Output of a DFT surrogate for possibly hypothetical materials (not simulated directly)

Calculations on Cs3Li3CdCl8 [Pna21] with ML-r2SCAN shifted to the HSE06 gap yield a refractive index at 589 nm (along c) of 1.67.

Calculations on HfAg$_{2}$O$_{3}$ [C2/c] with ML-r2SCAN shifted to the HSE06 gap yield a refractive index at 589 nm (along c) of 2.30.

With ML-r2SCAN+rVV10 shifted to the HSE06 gap, we obtain for Tl3In2Sn3SbF18 [P3m1] a refractive index at 589 nm (along c) of 1.81.

With ML-r2SCAN shifted to the HSE06 gap, we obtain for Rb$_{2}$MnSe$_{2}$O$_{6}$ [R-3m] a refractive index at 589 nm (along c) of 1.71.

With ML-r2SCAN+rVV10 shifted to the HSE06 gap, we obtain for C$_{2}$H$_{8}$Hg$_{3}$NAs$_{3}$Se$_{8}$ [Aem2] a refractive index at 589 nm (along c) of 2.88.

Calculations on Sr2BaSi2O7 [P-421m] with ML-r2SCAN shifted to the HSE06 gap yield a refractive index at 589 nm (along c) of 1.69.

With ML-r2SCAN shifted to the HSE06 gap, we obtain for InZn$_{2}$BiO$_{6}$ [R3] a refractive index at 589 nm (along c) of 2.34.

Calculations on Hg$_{3}$CuLa$_{3}$S$_{3}$Cl$_{4}$O$_{3}$ [Pnma] with ML-r2SCAN shifted to the HSE06 gap yield a refractive index at 589 nm (along c) of 2.32.